Estimates, from a fitted model

Columns: ML-estimated energy gap [eV]; ML-estimated thermal conductivity [W/m·K]
CsSc(TeO3)2 is 3.95 1.23
C2H6.3Na0.7B3S is 4.66 3.39
BaLa0.9Sc0.1Bi2S6 is 1.10 0.53
Ba6Nd2Cu4Br4O11 is 1.69 2.14
GaAs0.25P0.75 is 2.12 25.2
Fe0.7Zn0.3Se is 1.04 3.90
K0.86Zn0.8Ge1.2Ga0.14N3 is 2.78 5.6
GeO1.9Cl0.1 is 4.99 6.8
Ba3Co(SeO3)4 [I41/a] is 3.34 1.45
Na2Fe2Sb4Te3O15 is 2.48 1.31
KB0.5Fe0.5F4 is 4.21 1.84
Sb3N5 is 1.69 11.4
LaNdMnZnO6 is 2.02 2.09
In3CuAs2Se2 is 0.59 4.29
Ca3CoGaO6 is 2.62 2.13
potassium hexabromopalladate is 1.60 0.78
Rb0.4Cs1.6Hg3S4 is 2.57 0.385
Zn0.2Mn2.8O4 is 2.28 4.27
hexagonal Zn0.63Ni0.37S [P6_3mc] is 1.54 3.18
SrSiFeO4 is 3.10 2.23
LiTlO2 is 2.40 3.91
Yb2Hf2Mo7O28 is 3.06 2.47
NaBaO3 is 3.82 1.33
PbSe0.85S0.15 is 0.22 1.34